# Neural-network predictions for known or invented materials (not calculations)

compound; space group; case; functional; result
Ca₇MnV₂O₁₀; No. 12; -; ML-r²SCAN+U; modulus of elasticity in shear 84 GPa
KHMoO₃; No. 14; -; ML-r²SCAN+rVV10; mh 6 mₑ
LiSc3Ti2O9; P21/c; -; ML-HSE06; high-frequency dielectric constant ε∞ 4.3
Sr₂Al₄GeO₁₀; No. 4; -; ML-r2SCAN; optical dielectric constant calculated with r2SCAN 2.8
Ti₂Co₂SnTe; No. 115; -; ML-r²SCAN+rVV10; mh 1.3 mₑ
Ba6Sb3O; Pm; -; ML-r²SCAN+rVV10; estimated band gap 0.0 eV
Pd₈AgSn₂; No. 123; (102) surface plane; ML-r2SCAN; work function 4.7 eV
PBC₄N₄; No. 215; -; ML-r²SCAN+rVV10; estimated band gap 5.2 eV